Learned estimates of DFT results for possibly hypothetical materials:

ML-r2SCAN+rVV10 run on amorphous (Ta₂O₅)₀.₄₀₈(TiO₂)₀.₅₉₂ (remark: a learned potential made the glass) finished: energy of formation from the elements = -3.1 eV atom⁻¹